A fitted model's guesses for real and hypothetical materials

When BeHf3RbN5 in P3m1, trigonal is calculated with ML-DFT (r2SCAN), the electronic contribution to the dielectric constant from r2SCAN is 6.63.
We ran ML-r2SCAN+rVV10 with HSE06 band edges on the Hf(0001)/K2NiF4-type Sr2TiO4(001) interface and found that its Schottky barrier Φ_n is -0.28 eV.
When a-Hf0.75Zr0.19Al0.06O0.865N0.737 is calculated with ML-r2SCAN+rVV10 (remark: a learned potential made the glass), the density is 8.91 g cm⁻³.
When a-B6C81H13 (mass density 2.886 g cm⁻³) is calculated with ML-r2SCAN+rVV10 (remark: a learned potential made the glass), the Young's modulus (Y) is 598 GPa.
We ran ML-r2SCAN+U on Ni37MnO38 in Pmn21 and found that its estimated E_g is 2.47 eV.
We ran ML-DFT (r2SCAN) on the (10-12) face of BeCaSi in P63/mmc, hexagonal and found that its electron work function is 3.61 eV.
We ran ML-r2SCAN with HSE06 band edges on ScAg4 on Si(001), with segregated Se (remark: this method failed a lab check) and found that its Schottky barrier Φ_n is 0.16 eV.
We ran ML-DD-RSH-CAM on Sr on the Ba site in SrBa2TeO6 in Fm-3m, cubic (remark: further charges may be stable) and found that its (0/+1) charge transition level above the VBM is 1.44 eV.
We ran ML-DFT (r2SCAN) on a neutral Mg vacancy defect in IrMg6 in Cmcm, orthorhombic (at the Mg-rich extreme) and found that its energy of formation is 0.99 eV.
When the IrSi/InAs(110) metal-semiconductor junction is calculated with ML-DFT (r2SCAN), the interface energy is 1.25 J m-2.
When PuNaO3 in Pnma, orthorhombic is calculated with ML-hybrid DFT (HSE06), the estimated E_g is 2.04 eV.
When Ti3MnO8 in P2/m, monoclinic is calculated with ML-DFT (r2SCAN), the heat of formation is -2.95 eV atom⁻¹.
We ran an ML model of a dielectric-dependent hybrid + SOC on β-AlGaO3/β-Al0.75In0.25GaO3 on β-Al0.75Ga1.25O3(001) (remark: this method failed a lab check) and found that its valence band step from β-Al0.75In0.25GaO3 to β-AlGaO3 is -0.13 eV.
When Zr3Hg4GeO12 in R3m, rhombohedral is calculated with ML-hybrid DFT (HSE06), the static dielectric constant κ is 38.1.
When amorphous Ho0.6Ca0.4O1.3 on top of InAs is calculated with ML-r2SCAN with hybrid band edges (remark: a learned potential made the glass; this method failed a lab check; 4f levels left out), the electron injection barrier is 3.00 eV.
We ran ML-r2SCAN+rVV10 with HSE06 band edges on N on the O site in CaFe2O4-type Dy2BaO4 (remark: further charges may be stable; 4f levels left out) and found that its acceptor ionization energy (−1/0) is 2.11 eV.